{"formula": "(110)-oriented FeCu2S6O15 surface", "sg": "C2/c", "case": "from the bulk band edges", "xc": "ML-r²SCAN+rVV10", "ionisation energy [eV]": 5.54}
{"formula": "(100)-oriented NiSc2O4 surface", "sg": "Cmc21", "case": "from the bulk band edges", "xc": "ML-r²SCAN+U", "ionisation energy [eV]": 5.43}
{"formula": "(101)-oriented CdI2O6 surface", "sg": "Pbcn", "case": "from the bulk band edges", "xc": "ML-HSE06", "ionisation energy [eV]": 7.49}
{"formula": "(101)-oriented BaSeO3 surface", "sg": "Pnma", "case": "from the bulk band edges", "xc": "ML-HSE06", "ionisation energy [eV]": 6.28}
{"formula": "(100)-oriented ordered Ge0.5Si0.5O2 surface", "sg": "Cmmm", "case": "from the bulk band edges", "xc": "ML-r2SCAN", "ionisation energy [eV]": 8.80}
{"formula": "(11-22)-oriented Sr16Mo3Ru3O30 surface", "sg": "P3m1", "case": "from the bulk band edges", "xc": "ML-r²SCAN+U", "ionisation energy [eV]": 3.02}
{"formula": "(012)-oriented CsTmSiO4 surface", "sg": "P212121", "case": "from the bulk band edges", "xc": "ML-r²SCAN+rVV10", "remark": "4f levels left out", "ionisation energy [eV]": 5.85}
{"formula": "(100)-oriented PbTiO3 surface", "sg": "P2/c", "case": "from the bulk band edges", "xc": "ML-r2SCAN", "ionisation energy [eV]": 5.27}
{"formula": "(010)-oriented CaY2Se4 surface", "sg": "Pnma", "case": "from the bulk band edges", "xc": "ML-r2SCAN", "ionisation energy [eV]": 5.47}
{"formula": "(112)-oriented SrMoO4 surface", "sg": "I41/a", "case": "from the bulk band edges", "xc": "ML-HSE06", "ionisation energy [eV]": 8.38}
{"formula": "(110)-oriented Sn2CoSi2O7 surface", "sg": "P-421m", "case": "from the bulk band edges", "xc": "ML-r²SCAN+U", "ionisation energy [eV]": 5.89}
{"formula": "(011)-oriented Ba2NiO3 surface", "sg": "Immm", "case": "from the bulk band edges", "xc": "ML-r2SCAN", "ionisation energy [eV]": 2.03}
{"formula": "(100)-oriented ordered ZnGe0.5Si0.5P2 surface", "sg": "P21", "case": "from the bulk band edges", "xc": "ML-r2SCAN", "ionisation energy [eV]": 5.55}
{"formula": "CuAsTeSe", "sg": "R3m", "case": "(0001) surface, from the bulk band edges", "xc": "ML-HSE06", "ionisation energy [eV]": 4.79}
{"formula": "(010)-oriented C12H12BBrN8Ge surface", "sg": "P-1", "case": "from the bulk band edges", "xc": "ML-HSE06", "ionisation energy [eV]": 6.55}
{"formula": "FeAl2", "sg": "Fddd", "case": "(001) surface, from the bulk band edges", "xc": "ML-HSE06", "ionisation energy [eV]": 4.47}
{"formula": "(10-14)-oriented DyCdPO surface", "sg": "R-3m", "case": "from the bulk band edges", "xc": "ML-r2SCAN", "remark": "4f levels left out", "ionisation energy [eV]": 4.28}
{"formula": "KNbTe2", "sg": "P31m", "case": "(2-1-12) surface, from the bulk band edges", "xc": "ML-HSE06", "ionisation energy [eV]": 3.65}
{"formula": "Ba2Nd15Mn3Al5S35", "sg": "R-3", "case": "(10-11) surface, from the bulk band edges", "xc": "ML-r2SCAN", "remark": "4f levels left out", "ionisation energy [eV]": 5.35}
{"formula": "(001)-oriented Mg3FeInN4 surface", "sg": "P21/c", "case": "from the bulk band edges", "xc": "ML-HSE06", "ionisation energy [eV]": 4.43}
{"formula": "(100)-oriented HgSnSiO5 surface", "sg": "C2/c", "case": "from the bulk band edges", "xc": "ML-r2SCAN", "ionisation energy [eV]": 7.10}
{"formula": "(0001)-oriented BaBVO5 surface", "sg": "P3121", "case": "from the bulk band edges", "xc": "ML-HSE06", "ionisation energy [eV]": 6.32}
{"formula": "(101)-oriented NiIrF5 surface", "sg": "Immm", "case": "from the bulk band edges", "xc": "ML-r²SCAN+U", "ionisation energy [eV]": 6.79}
{"formula": "(001)-oriented Sr2FeO4 surface", "sg": "P21/c", "case": "from the bulk band edges", "xc": "ML-r²SCAN+U", "ionisation energy [eV]": 3.92}
{"formula": "(10-1)-oriented La2CoHfO6 surface", "sg": "P21/c", "case": "from the bulk band edges", "xc": "ML-r2SCAN", "ionisation energy [eV]": 4.99}
{"formula": "(110)-oriented NaErMo2O8 surface", "sg": "I-4", "case": "from the bulk band edges", "xc": "ML-HSE06", "remark": "4f levels left out", "ionisation energy [eV]": 8.97}
{"formula": "(010)-oriented C4H12BeO10 surface", "sg": "P-1", "case": "from the bulk band edges", "xc": "ML-r²SCAN+rVV10", "ionisation energy [eV]": 6.47}
{"formula": "(101)-oriented MgSe2O7 surface", "sg": "P-1", "case": "from the bulk band edges", "xc": "ML-r2SCAN", "ionisation energy [eV]": 9.14}
{"formula": "BaPbO3", "sg": "R-3", "case": "(01-12) surface, from the bulk band edges", "xc": "ML-HSE06", "ionisation energy [eV]": 5.72}
{"formula": "(010)-oriented W2I2O9 surface", "sg": "Fdd2", "case": "from the bulk band edges", "xc": "ML-HSE06", "ionisation energy [eV]": 8.24}
{"formula": "(100)-oriented SrSe2O5 surface", "sg": "P-1", "case": "from the bulk band edges", "xc": "ML-HSE06", "ionisation energy [eV]": 7.31}
{"formula": "Ba2LuScH2O4", "sg": "C2", "case": "(30-1) surface, from the bulk band edges", "xc": "ML-r2SCAN", "ionisation energy [eV]": 4.83}